Learned estimates of DFT results for known or invented materials:

ML-r2SCAN+rVV10 run on B9H13Zn in P-1 finished: predicted minimum direct band gap = 4.7 eV
ML-r²SCAN run on BaAg10Sb2 in Fmmm finished: imaginary part of the dielectric constant due to interband transitions at 0.5 eV = 68